Q: What does ML-r2SCAN give for trigonal CeCuGeH (#164)?
A: The bulk modulus is 86 GPa.

Q: What does ML-r²SCAN+U give for monoclinic Ag2CuAlO4 (#10)?
A: The bulk modulus is 161 GPa.